{"formula": "orthorhombic Cs3ScBi2", "sg": "Ibam, no. 72", "xc": "ML-DFT (r2SCAN)", "electronic permittivity by r2SCAN": 6.59}
{"formula": "triclinic Cs4La4Np4Br15Cl3", "sg": "P-1, no. 2", "xc": "ML-r2SCAN+rVV10", "estimated band gap [eV]": 0.17}
{"formula": "trigonal Ni24O7N20(0001) surface", "sg": "P-31m, no. 162", "xc": "ML-DFT (r2SCAN)", "surface energy [J/m2]": 0.32}
{"formula": "glassy P6Se94", "xc": "ML-r2SCAN with HSE06's shift", "remark": "a learned potential made the glass; this method failed a lab check", "estimated Tauc gap [eV]": 1.48}
{"formula": "orthorhombic Sc3Be3Co3Se8O4", "sg": "C222, no. 21", "xc": "ML-r2SCAN, quasi-harmonic to first order", "mean linear thermal expansion at 300 K by r2SCAN [10⁻⁶/K]": 8.6}
{"formula": "hexagonal ZrFeC(10-11) surface", "sg": "P-62m, no. 189", "xc": "ML-DFT (r2SCAN)", "work function [eV]": 3.31}
{"formula": "monoclinic C10H8BrN", "sg": "P2_1/c, no. 14", "case": "neutral missing N atom, N-rich", "xc": "ML-DFT (r2SCAN)", "formation energy [eV]": 2.12}
{"formula": "BaxCa1−xZrO3 (x = 0.5)/SrxPb1−xZrO3 (x = 0.5) heterostructure, pseudomorphic on Ba0.5Ca0.5ZrO3(001)", "xc": "an ML model of a dielectric-dependent hybrid + SOC", "remark": "this method failed a lab check", "electron barrier from the first layer into the second [eV]": 0.02}